Surrogate-model predictions

When the Pd (100) (Fm-3m)/Pd3Sn (100) (Pm-3m) interface is calculated with ML-predicted r²SCAN+rVV10, the work of separation per unit area is 4.06 J m-2.
We ran ML-predicted r²SCAN+rVV10 on the Dy (0001) (P63/mmc)/VNi3 (001) (I4/mmm) interface and found that its work of separation per unit area is 3.97 J m-2.
We ran ML-predicted r²SCAN+rVV10 on the TmTl (110) (Pm-3m)/LaCuO3 (11-20) (R-3c) interface and found that its work of separation per unit area is 4.44 J m-2.
We ran ML-predicted r²SCAN+rVV10 on I-42d CuAlTe2(110) on Pm-3m BaSnO3(100) and found that its work of separation per unit area is 1.43 J m-2.
We ran ML-predicted r²SCAN+rVV10 on the Au (001)–rutile-structured GeO2 (110) interface (remark: this method failed a lab check: a work of adhesion's change between two substrates) and found that its interface separation energy is 0.76 J m-2.
We ran ML-predicted r²SCAN+rVV10 on P4mm BaTiO3(100) on I-4 ZnIn2Se4(100) and found that its work of separation per unit area is 0.37 J m-2.
When the TaIr3 (100) (Pm-3m)/Ni3Sn4 (001) (C2/m) interface is calculated with ML-predicted r²SCAN+rVV10, the work of separation per unit area is 3.85 J m-2.
We ran ML-predicted r²SCAN+rVV10 on the Sn (110) (I41/amd)/BP (111)A (F-43m) interface (remark: this method failed a lab check: work of separation) and found that its work of separation per unit area is 1.54 J m-2.
We ran ML-predicted r²SCAN+rVV10 on the ZrS (001) (P4/nmm)/Si (100) (Fd-3m) interface (remark: this method failed a lab check: work of separation) and found that its work of separation per unit area is 0.91 J m-2.
We ran ML-predicted r²SCAN+rVV10 on the Ti8C5 (01-12) (R-3m)/VRh3 (100) (Pm-3m) interface and found that its work of separation per unit area is 4.26 J m-2.
We ran ML-predicted r²SCAN+rVV10 on the ErMg (110) (Pm-3m)/MgF2 (110) (P42/mnm) interface (remark: this method failed a lab check: work of separation) and found that its work of separation per unit area is 1.05 J m-2.
When the ThP (100) (Fm-3m)/IrP3 (100) (Im-3) interface is calculated with ML-predicted r²SCAN+rVV10 (remark: this method failed a lab check: work of separation), the work of separation per unit area is 2.06 J m-2.
When the Nb4O5 (100) (P42/nmc)/CaF2 (110) (Fm-3m) interface is calculated with ML-predicted r²SCAN+rVV10 (remark: this method failed a lab check: work of separation), the work of separation per unit area is 1.27 J m-2.
When P6322 Ni3N(0001) on Cmcm ScGe2(010) is calculated with ML-predicted r²SCAN+rVV10, the work of separation per unit area is 3.75 J m-2.
When the Ru (0001)–KTaO3 (110) interface is calculated with ML-predicted r²SCAN+rVV10 (remark: this method failed a lab check: a work of adhesion's change between two substrates), the interface separation energy is 1.12 J m-2.
When the ZrO2 (110) (Pca21)/Dy2O3 (110) (Ia-3) interface is calculated with ML-predicted r²SCAN+rVV10, the work of separation per unit area is 3.16 J m-2.
When Os(0001) on ZnAl2O4(001) (spinel structure) is calculated with ML-predicted r²SCAN+rVV10 (remark: this method failed a lab check: a work of adhesion's change between two substrates), the interface separation energy is 1.08 J m-2.
When the Ni (001)–Ca-terminated CaTiO3 (010) interface is calculated with ML-predicted r²SCAN+rVV10 (remark: this method failed a lab check: a work of adhesion's change between two substrates), the interface separation energy is 1.39 J m-2.
We ran ML-predicted r²SCAN+rVV10 on the Ta2N (11-2-1) (P-31m)/TiAl3 (101) (I4/mmm) interface and found that its work of separation per unit area is 3.72 J m-2.
When P42/mnm FeF2(101) on I41/a BaWO4(101) is calculated with ML-predicted r²SCAN+rVV10, the work of separation per unit area is 0.65 J m-2.
We ran ML-predicted r²SCAN+rVV10 on the Ce (111)–YPO4 (100) interface (remark: this method failed a lab check: a work of adhesion's change between two substrates) and found that its interface separation energy is 1.27 J m-2.
When the TaNi2 (001) (I4/mmm)/LiPd (0001) (P-6m2) interface is calculated with ML-predicted r²SCAN+rVV10, the work of separation per unit area is 3.42 J m-2.
When the Au (111) (Fm-3m)/GaO2H (100) (Pnma) interface is calculated with ML-predicted r²SCAN+rVV10 (remark: this method failed a lab check: work of separation), the work of separation per unit area is 0.43 J m-2.
When the TiSi2 (010) (Cmcm)/ScVO4 (101) (I41/amd) interface is calculated with ML-predicted r²SCAN+rVV10 (remark: this method failed a lab check: work of separation), the work of separation per unit area is 1.86 J m-2.